## Cu3PSe4 (space group Pmn21), As on Se's site, in the growth that favours it most
ML-r²SCAN with HSE06 band edges results
remark: further charges may be stable
E_f(q = -1, E_F = E_VBM): 1.26 eV

## tetragonal aluminum sulfide, substitutional Cl impurity at the S site, in the growth that favours it most
ML-r²SCAN with HSE06 band edges results
remark: further charges may be stable
E_f(q = -1, E_F = E_VBM): 4.25 eV